Machine-learning estimates, not calculations

[ML-predicted r2SCAN+rVV10] rutile IrO2(110)/hexagonal CuS(0001) stack: ideal work of separation = 1.5 J/m2
[ML-predicted r2SCAN+rVV10] α-Ta(110)/β-Mg2V2O7(001) stack (remark: this method failed a lab check: work of separation): ideal work of separation = 2.4 J/m2
[ML-predicted r2SCAN+rVV10] rhombohedral LiPb(01-12)/rhombohedral GaF3(01-12) stack (remark: this method failed a lab check: work of separation): ideal work of separation = 0.9 J/m2
[ML-predicted r2SCAN+rVV10] orthorhombic Bi2GeO5(100)/loellingite FeAs2(010) stack: ideal work of separation = 1.1 J/m2
[ML-predicted r2SCAN+rVV10] cubic ScSb(100)/cubic CsBr(110) stack (remark: this method failed a lab check: work of separation): ideal work of separation = 0.4 J/m2
[ML-predicted r2SCAN+rVV10] P63/mmc Mg(0001) on I4/mmm NbPd3(112): ideal work of separation = 2.7 J/m2
[ML-predicted r2SCAN+rVV10] Pu2C3-type Y2C3(110)/tetragonal Nb5Se4(110) stack: ideal work of separation = 1.7 J/m2
[ML-predicted r2SCAN+rVV10] Fm-3m NaCl(100) on F-43m LiAlSi(100): ideal work of separation = 0.4 J/m2
[ML-predicted r2SCAN+rVV10] cubic SrF2(111)/rhombohedral Sb2Te3(0001) stack: ideal work of separation = 0.3 J/m2
[ML-predicted r2SCAN+rVV10] Sr(001) coating on rock salt-type VN(110) (remark: this method has passed no lab check, and failed one on pairs that react): ideal work of separation = 2.2 J/m2
[ML-predicted r2SCAN+rVV10] cubic TiC(100)/tetragonal PbTiO3(100) stack (remark: this method failed a lab check: work of separation): ideal work of separation = 1.4 J/m2
[ML-predicted r2SCAN+rVV10] oP10-CrB4(100)/cubic YMg(110) stack: ideal work of separation = 4.1 J/m2
[ML-predicted r2SCAN+rVV10] CsCl-type NdCd(110)/orthorhombic BaZnOS(110) stack (remark: this method failed a lab check: work of separation): ideal work of separation = 2.1 J/m2
[ML-predicted r2SCAN+rVV10] tetragonal Mn2Au(110)/tetragonal Ag2BaGeS4(110) stack (remark: this method failed a lab check: work of separation): ideal work of separation = 1.3 J/m2
[ML-predicted r2SCAN+rVV10] I41/amd Sn(100) on Imma Zn2SnO4(001) [spinel (100)] (remark: this method failed a lab check: work of separation): ideal work of separation = 1.4 J/m2
[ML-predicted r2SCAN+rVV10] Ti(0001) on Al-ended LiAlO2(101) (γ-LiAlO2 structure) (remark: this method failed a lab check: a work of adhesion's change between two substrates): ideal work of separation = 2.6 J/m2